ML-HSE06 with spin–orbit coupling predicts that In0.3125Al0.4375Ga0.25As/In0.3125Ga0.6875As (substrate: Ge0.9Sn0.1(001)) (remark: this method failed a lab check) has a hole barrier from the first layer into the second of -0.24 eV. ML-HSE06 with spin–orbit coupling predicts that Si0.28125Ge0.71875/Si0.65625Ge0.34375 on Si(001) (remark: this method failed a lab check) has a hole barrier from the first layer into the second of 0.39 eV. ML-HSE06 with spin–orbit coupling predicts that GaAs0.25P0.75/AlAs0.9375Sb0.0625 (substrate: Si0.15625Ge0.84375(001)) (remark: this method failed a lab check) has a hole barrier from the first layer into the second of 0.20 eV. ML-HSE06 with spin–orbit coupling predicts that Cd0.125Zn0.875O/In0.0625Al0.9375N (substrate: InN(10−10)) (remark: this method failed a lab check) has a hole barrier from the first layer into the second of 0.34 eV. ML-HSE06 with spin–orbit coupling gives Si0.28125Ge0.59375Sn0.125/Ge0.875Sn0.125 (substrate: GaAs(001)) (remark: this method failed a lab check) a hole barrier from the first layer into the second of -0.25 eV. ML-HSE06 with spin–orbit coupling gives InAs/In0.6875Al0.3125As (substrate: In0.25Al0.75As(001)) (remark: this method failed a lab check) a hole barrier from the first layer into the second of 0.26 eV. ML-HSE06 with spin–orbit coupling gives GaSb/In0.5Al0.5As on InAs0.875Sb0.125(001) (remark: this method failed a lab check) a hole barrier from the first layer into the second of 0.66 eV. ML-HSE06 with spin–orbit coupling predicts that In0.6875Ga0.3125As/Hg0.125Mg0.875S0.3125Se0.6875 (substrate: InP(001)) (remark: this method failed a lab check) has a hole barrier from the first layer into the second of 1.56 eV. ML-HSE06 with spin–orbit coupling gives In0.75Al0.25As0.5625P0.4375/In0.625Ga0.375As0.5P0.5 (substrate: InP(001)) (remark: this method failed a lab check) a hole barrier from the first layer into the second of -0.13 eV. ML-HSE06 with spin–orbit coupling predicts that AlSb/In0.375Al0.375Ga0.25As0.5Sb0.5 (substrate: In0.25Al0.75Sb(001)) (remark: this method failed a lab check) has a hole barrier from the first layer into the second of -0.13 eV. ML-HSE06 with spin–orbit coupling gives Si0.53125Ge0.46875/MgS0.8125Se0.1875 (substrate: Ge(001)) (remark: this method failed a lab check) a hole barrier from the first layer into the second of 2.32 eV. ML-HSE06 with spin–orbit coupling gives InAs0.9375P0.0625/InAs0.1875P0.8125 (substrate: Al0.4375Ga0.5625P(001)) (remark: this method failed a lab check) a hole barrier from the first layer into the second of 0.48 eV. ML-HSE06 with spin–orbit coupling predicts that GaSb/In0.25Ga0.75As0.375Sb0.625 on InSb(001) (remark: this method failed a lab check) has a hole barrier from the first layer into the second of 0.04 eV. ML-HSE06 with spin–orbit coupling gives Al0.1875Ga0.8125N/In0.125Ga0.875N on AlN(0001) (remark: this method failed a lab check) a hole barrier from the first layer into the second of -0.40 eV. ML-HSE06 with spin–orbit coupling gives AlAs0.0625Sb0.9375/In0.0625Al0.625Ga0.3125As0.6875Sb0.3125 on GaSb(001) (remark: this method failed a lab check) a hole barrier from the first layer into the second of -0.02 eV. ML-HSE06 with spin–orbit coupling gives Si0.96875Ge0.03125/GaAs0.75P0.25 (substrate: Si0.75Ge0.25(110)) (remark: this method failed a lab check) a hole barrier from the first layer into the second of -0.25 eV.